Machine-learned estimates follow: all values approximate what the named method would give, and none is a calculation or measurement. Some random noise has been added.

The ML-estimated HSE06 functional places the defect binding energy (pair and separate parts all uncharged, positive means bound) for Nb occupying one Cd site adjacent to Br at a site normally held by Te in CdTe at about 0.6 eV.
The predicted relaxed work of separation for the In(101)/B-ended Mo2B(001) (CuAl2 structure) interface with C impurities at 6.0e14 cm⁻² (remark: this method has passed no lab check, and failed one on pairs that react), using ML-estimated r2SCAN+rVV10, is about 1.3 J/m².
Estimated binding energy (neutral pair relative to its separate neutral parts, positive if bound) for a pair of adjacent defects in monolayer WS2 comprising Sr at a site normally held by W and Br at a site normally held by S (ML-estimated HSE06): 2.5 eV.
Property: dopant segregation energy (best interface site relative to the semiconductor interior, negative if the interface is preferred); system: interstitial F sitting between the WGe2 (MoSi2 type) film and the Si(111) surface (remark: an idealized interface); ML-estimated r2SCAN value: -1.05 eV.
For interstitial Ta at the VRh3/Si(111) interface (remark: an idealized interface), we find the ML-estimated r2SCAN dopant segregation energy to be about -3.1 eV.
For a system consisting of the interface between Ag(111) and Ta-ended TaB2(0001) (aluminium diboride structure) containing F impurities at 1.0e15 cm⁻² (remark: not checked against measurements), the ML-estimated r2SCAN work of separation is 0.5 J/m2.
Density functional theory with ML-estimated r2SCAN puts the segregation energy (negative when the best interface site is more stable than a site inside the semiconductor) for one Se atom in place of a host Si atom located at the Si(110)/YZn (relaxed from COD 1541248) boundary (remark: an idealized interface) at -3.5 eV.
[ML-estimated r2SCAN+rVV10] The work of separation for the Ag(001)/anti-rutile-type Ti2N(101) interface after the addition of B at a dose of 5.9e14 cm^-2 (remark: this method has passed no lab check, and failed one on pairs that react) is 2.7 J/m².
For a single Zn interstitial held at a dopant-vacancy complex of composition AsV in germanium, the interstitial trapping energy (energy before capture minus energy after, neutral charge states throughout) at the ML-estimated HSE06 level of theory is about 4.39 eV.
For the relaxed separation energy per unit area of Au(001) on CaMoO4(001) (scheelite structure) with 9.2 atoms of S per square nanometre between them (remark: not checked against measurements), ML-estimated r2SCAN yields about 0.1 J/m².
ML-estimated r2SCAN+rVV10 puts the relaxed work of separation (cost per unit area of detaching the film, with the impurity on the more favourable face) for RuB2(110) (ruthenium diboride structure) covered first with 10.6 atoms/nm² of F and then with Ir(111) (remark: this method has passed no lab check, and failed one on pairs that react) at about 0.7 J/m2.
Using ML-estimated HSE06, we find that the binding energy (separated minus paired, all defects neutral) for the first-neighbour pair formed by F occupying one Ge site and a vacant Ge site in SiGe is 2.01 eV.
ML-estimated r2SCAN puts the bulk-to-interface transfer energy (dopant energy at the best interface site minus that in the semiconductor) for the H interstitial at the plane of contact between Zr5Si3 (Mn5Si3 type) and Ge(110) (remark: an idealized interface) at -2.1 eV.
Evaluating the minimum segregation energy (interface minus semiconductor interior, at the most favourable site) for an interface between LaSi (FeB type) and SiGe(001) containing interstitial B (remark: an idealized interface) with ML-estimated r2SCAN gives about -3.7 eV.
As for Si2N2O containing one C atom in place of a host O atom and one B atom in place of a host N atom as nearest neighbours, the neutral-pair binding energy with ML-estimated HSE06 comes out at 3.13 eV.
